Estimates for ideal, clean interfaces

{"compound": "molybdenum trioxide (100) (Pnma) grown on magnesium metagermanate (110) (C2/c)", "method": "ML-predicted r2SCAN+rVV10", "ideal work of separation [J/m2]": 0.32}
{"compound": "Pm-3m NbRh3(110) on Pm-3n V3Ge(110)", "method": "ML-predicted r2SCAN+rVV10", "ideal work of separation [J/m2]": 6.2}
{"compound": "thorium(111) (Fm3̄m) grown on magnesium fluoride (100) (P4₂/mnm)", "method": "ML-predicted r2SCAN+rVV10", "remark": "this method failed a lab check: work of separation", "ideal work of separation [J/m2]": 0.7}
{"compound": "Cu₃Au(110) (Pm3̄m) grown on iridium(110) (Fm3̄m)", "method": "ML-predicted r2SCAN+rVV10", "ideal work of separation [J/m2]": 5.09}
{"compound": "LuMg(100) (Pm3̄m) grown on Hf₅Ge₃(101̄0) (P6₃/mcm)", "method": "ML-predicted r2SCAN+rVV10", "ideal work of separation [J/m2]": 3.12}
{"compound": "NdCd(111) (Pm3̄m) grown on YbIn(110) (Pm3̄m)", "method": "ML-predicted r2SCAN+rVV10", "ideal work of separation [J/m2]": 1.82}
{"compound": "R32 Ni3S2(10-11) on Im-3m Ra(100)", "method": "ML-predicted r2SCAN+rVV10", "ideal work of separation [J/m2]": 1.37}
{"compound": "zirconium monotelluride (101̄1) (P6̄m2) grown on palladium ditelluride (0001) (P3̄m1)", "method": "ML-predicted r2SCAN+rVV10", "ideal work of separation [J/m2]": 1.93}
{"compound": "Nb₄N₅(100) (I4/m) grown on magnesium iodide (0001) (P3̄m1)", "method": "ML-predicted r2SCAN+rVV10", "remark": "this method failed a lab check: work of separation", "ideal work of separation [J/m2]": 0.5}
{"compound": "tantalum hemicarbide (101̄0) (P3̄m1) grown on thorium monoselenide (100) (Fm3̄m)", "method": "ML-predicted r2SCAN+rVV10", "ideal work of separation [J/m2]": 3.42}
{"compound": "thallium(0001) deposited on tungsten trioxide (010)", "method": "ML-predicted r2SCAN+rVV10", "remark": "this method failed a lab check: a work of adhesion's change between two substrates", "ideal work of separation [J/m2]": 0.57}
{"compound": "Fm-3m CaS(100) on F-43m BP(100)", "method": "ML-predicted r2SCAN+rVV10", "ideal work of separation [J/m2]": 0.9}
{"compound": "ScAlN₂(110) (Pmc2₁) [wurtzite (10-10)] grown on magnesium stannide (110) (Fm3̄m)", "method": "ML-predicted r2SCAN+rVV10", "ideal work of separation [J/m2]": 2.07}
{"compound": "Im-3m Ir3Ge7(100) on Pa-3 PtAs2(100)", "method": "ML-predicted r2SCAN+rVV10", "remark": "this method failed a lab check: work of separation", "ideal work of separation [J/m2]": 2.16}
{"compound": "lanthanum monosulfide (100) (Fm3̄m) grown on RbHoSe₂(101̄1) (R3̄m)", "method": "ML-predicted r2SCAN+rVV10", "remark": "this method failed a lab check: work of separation", "ideal work of separation [J/m2]": 0.68}
{"compound": "platinum diselenide (0001) (P3̄m1) grown on BaNbO₃(111) (Pm3̄m)", "method": "ML-predicted r2SCAN+rVV10", "ideal work of separation [J/m2]": 1.83}
{"compound": "Ti₆O(101̄0) (P3̄1c) grown on lithium hexafluorozirconate (101̄0) (P3̄1m)", "method": "ML-predicted r2SCAN+rVV10", "remark": "this method failed a lab check: work of separation", "ideal work of separation [J/m2]": 1.25}
{"compound": "P63/mmc InGaO3(0001) on R-3m RbDyO2(0001)", "method": "ML-predicted r2SCAN+rVV10", "ideal work of separation [J/m2]": 1.52}
{"compound": "trimolybdenum silicide (110) (Pm3̄n) grown on Cu₁₅Si₄(110) (I4̄3d)", "method": "ML-predicted r2SCAN+rVV10", "ideal work of separation [J/m2]": 4.37}
{"compound": "Fm-3m LaSe(100) on Fm-3m VN(100)", "method": "ML-predicted r2SCAN+rVV10", "ideal work of separation [J/m2]": 1.4}
{"compound": "zirconium dodecaboride (111) (Fm3̄m) grown on xenon(111) (Fm3̄m)", "method": "ML-predicted r2SCAN+rVV10", "remark": "this method failed a lab check: work of separation", "ideal work of separation [J/m2]": 0.28}
{"compound": "Bi₄Se₃(0001) (R3̄m) grown on niobium(111) (Im3̄m)", "method": "ML-predicted r2SCAN+rVV10", "ideal work of separation [J/m2]": 2.97}
{"compound": "beryllium(0001) deposited on Ti-ended Ti₂SC(0001)", "method": "ML-predicted r2SCAN+rVV10", "remark": "this method has passed no lab check, and failed one on pairs that react", "ideal work of separation [J/m2]": 4.11}
{"compound": "AgYTe₂(101) (P4̄2₁m) grown on lithium niobate (112̄0) (R3c)", "method": "ML-predicted r2SCAN+rVV10", "ideal work of separation [J/m2]": 1.05}
{"compound": "I4/mmm TaNi2(001) on Pnma Pt2Ge3(100)", "method": "ML-predicted r2SCAN+rVV10", "ideal work of separation [J/m2]": 3.63}
{"compound": "P-3m1 SrMg2As2(0001) on Fd-3m C(111)", "method": "ML-predicted r2SCAN+rVV10", "ideal work of separation [J/m2]": 1.92}
{"compound": "niobium diboride (112̄0) (P6/mmm) grown on barium hydride (001) (Pnma)", "method": "ML-predicted r2SCAN+rVV10", "remark": "this method failed a lab check: work of separation", "ideal work of separation [J/m2]": 1.33}
{"compound": "Ca(111) on TaN-ended Ta2N(11−21) (ε-Fe2N structure)", "method": "ML-predicted r2SCAN+rVV10", "remark": "this method has passed no lab check, and failed one on pairs that react", "ideal work of separation [J/m2]": 1.99}
{"compound": "carbon(0001) (P6₃/mmc) grown on thallium iodide (010) (Cmcm)", "method": "ML-predicted r2SCAN+rVV10", "remark": "this method failed a lab check: work of separation", "ideal work of separation [J/m2]": 0.29}
{"compound": "P-62m TaN(10-10) on R-3 MnTiO3(0001)", "method": "ML-predicted r2SCAN+rVV10", "remark": "this method failed a lab check: work of separation", "ideal work of separation [J/m2]": 2.68}
{"compound": "zinc telluride (111)B (F4̄3m) grown on lead selenide (111) (Fm3̄m)", "method": "ML-predicted r2SCAN+rVV10", "ideal work of separation [J/m2]": 0.69}
{"compound": "P-31m Ta2N(0001) on Pbcn Mo2C(010)", "method": "ML-predicted r2SCAN+rVV10", "ideal work of separation [J/m2]": 5.69}